Approximate values: calculated results with some random noise added.

As for substitutional As on Si site 9 (6 Ti and 3 Si neighbors) in the film of the amorphous Ti0.50Si0.50/Si contact (sample 1), the segregation energy from the bulk with approximate HSE06+SOC comes out at about -0.7 eV.
Approximate HSE06 hybrid DFT segregation energy (from the interior of Si) for Pb_Si at the GaP/Si(001) heterointerface (1.69×10¹⁴/cm²): -0.03 eV.
Approximate r2SCAN (VASP, on a learned potential's structure, coarse mesh, spin orbit: True) | the Σ = 11 (332) boundary in iridium with chlorine segregated to both the large-volume and the small-volume substitutional site | segregation energy per defect | about -2.84 eV
The table lists the approximate r2SCAN meta-GGA binding energy (positive if they attract) (Ca_Y(-1) + v_O(+2) → Ca_Y–v_O(+1)) for a Ca-on-Y substitution adjacent to an O-site vacancy in cubic O3Y2 (Ia-3) as 1.5 eV.
For a Co2Si contact on InAlAs2(001) (remark: this method failed a lab check: a barrier's change between two contacts on one III–V crystal; this method failed a lab check: a barrier's change between two nitrides or other such compounds on Si or Ge), the approximate r2SCAN with HSE06 band edges hole barrier is about 0.9 eV.
